crystal & theory & remark & result \\
\hline
melt-quenched amorphous Al16.2Nb13.8Hf3.7O66.3 & ML-r2SCAN+rVV10 & a learned potential made the glass & dens. 4.63 g/cm^3 \\
ML GaTe supported on Ta(100) & ML-r2SCAN+rVV10 & - & rigid work of separation 4.34 J m⁻² \\